These calculated values have been blurred a little, so none is exact.

In the case of Pa-3 PtP2(110) on F-43m BP(110), the work of separation from approximate r²SCAN+rVV10 is about 2.8 J/m².
Question: For an orthorhombic TiSi (001)/rhombohedral Bi2GeTe4 (0001) junction (remark: this method failed a lab check: work of separation), what is the work of separation in approximate r²SCAN+rVV10? Answer: about 0.4 J/m².
Question: For NiAl (110)/rhombohedral trifluoride-type AlF3 (01−12) (remark: this method failed a lab check: a work of adhesion's change between two substrates), what is the work of separation in approximate r²SCAN+rVV10? Answer: 0.1 J/m².
According to approximate r²SCAN+rVV10, the work of separation for Pt (001)/Ga2O3 (100) (β-gallia type) (remark: this method failed a lab check: a work of adhesion's change between two substrates) equals 0.99 J/m².
In approximate r²SCAN+rVV10, the work of separation associated with a SiO2 (001) [I-42d]/cubic Cu3NbSe4 (100) junction is 0.5 J/m².
The value we adopt for the approximate r²SCAN+rVV10 work of separation of a hexagonal MnTe (0001)/tetragonal Ba2ZrS4 (110) junction is 0.9 J/m².
The predicted work of separation for a hexagonal Re (10-11)/cubic Bi12GeO20 (110) junction (remark: this method failed a lab check: work of separation), using approximate r²SCAN+rVV10, is about 2.1 J/m².
